SnSrF$_6$ (space group R-3, no. 148), tin antisite on the strontium site (Sn$_\text{Sr}$), under the most favorable growth conditions for the defect
functional: ML-r2SCAN with HSE06 band edges
remark: further charges may be stable
formation energy for E$_F$ in the middle of the band gap: -0.19 eV

Pt$_8$Ca$_3$As (space group I-43m, no. 217)
functional: ML-r2SCAN meta-GGA
shear modulus: 53 GPa

Bi$_2$RhY$_6$(0001) (space group P-62m, no. 189)
functional: ML-r2SCAN+rVV10
work function Φ: 2.99 eV

ZnCaSi$_2$(130) (space group Cmcm, no. 63)
functional: ML-r2SCAN meta-GGA
surface formation energy: 0.72 J/m²

a-Ge–P–Se–S (41 at.% Ge, 7 at.% P, 45 at.% Se and 7 at.% S)
functional: ML-r2SCAN+rVV10
remark: a learned potential made the glass
mass per unit volume: 4.34 g/cm3

ZnPd (space group P6$_3$/mmc, no. 194), (Zn_Pd + Pd_Zn) defect complex, charge: 0
functional: ML-r2SCAN meta-GGA
ΔE for site exchange of a nearby atom pair: 1.23 eV

P-3m1 Ti2O(0001) on Fd-3m LiZn(100)
functional: ML-r2SCAN+rVV10
remark: this method failed a lab check
W$_{sep}$: 2.76 J/m²

Y3RuSb4 (space group Pbcm), (010) surface
functional: ML-r2SCAN+rVV10
work function Φ: 4.03 eV